Surrogate-model predictions

When Gd3GaO6(110) deposited on Ag2ZnSiO4(010) is calculated with ML-predicted r2SCAN+rVV10, the work of separation is 1.83 J/m².
We ran ML-predicted r2SCAN+rVV10 on discandium carbide (0001) deposited on magnesium tungstate (110) (remark: this method failed a lab check: work of separation) and found that its work of separation is 2.75 J/m².
When Pnma ZrPtGe(100) on Cmc21 BaZnF4(110) is calculated with ML-predicted r2SCAN+rVV10 (remark: this method failed a lab check: work of separation), the work of separation is 2.06 J/m².
We ran ML-predicted r2SCAN+rVV10 on LaCu2(10-11) deposited on IrGe4(0001) and found that its work of separation is 2.6 J/m².
We ran ML-predicted r2SCAN+rVV10 on the interface between beryllium(0001) and platinum silicide (011) (remark: this method has passed no lab check, and failed one on pairs that react) and found that its work of separation is 2.13 J/m².
When P6322 Ni3N(0001) on P42/mnm SnO2(101) is calculated with ML-predicted r2SCAN+rVV10 (remark: this method failed a lab check: work of separation), the work of separation is 2.45 J/m².
When niobium ditelluride (20-1) deposited on dinickel silicide (001) is calculated with ML-predicted r2SCAN+rVV10, the work of separation is 1.28 J/m².
When RbErS2(10-14) deposited on InGaAs2(112) [zincblende (110)] is calculated with ML-predicted r2SCAN+rVV10, the work of separation is 0.54 J/m².
We ran ML-predicted r2SCAN+rVV10 on Ge4As2Te7(0001) deposited on CaZn2As2(0001) and found that its work of separation is 0.54 J/m².
We ran ML-predicted r2SCAN+rVV10 on TiAlN2(001) [rock salt (100)] deposited on triiron silicide (100) and found that its work of separation is 5.25 J/m².
When calcium pyroniobate (110) deposited on scandium disilicate (010) is calculated with ML-predicted r2SCAN+rVV10, the work of separation is 0.87 J/m².
We ran ML-predicted r2SCAN+rVV10 on ZrNi3(0001) deposited on rhodium(100) and found that its work of separation is 4.92 J/m².
We ran ML-predicted r2SCAN+rVV10 on I4/mcm Ir3Si(001) on R-3m LiPb(11-20) and found that its work of separation is 2.82 J/m².
We ran ML-predicted r2SCAN+rVV10 on I41md NbAs(001) on Pm-3m HoTl(100) and found that its work of separation is 3.64 J/m².
We ran ML-predicted r2SCAN+rVV10 on P42/mnm RuO2(100) on R-3m LaCuO2(01-12) (remark: this method failed a lab check: work of separation) and found that its work of separation is 1.1 J/m².
We ran ML-predicted r2SCAN+rVV10 on Ti5Se4(100) deposited on CoPt(101) and found that its work of separation is 2.32 J/m².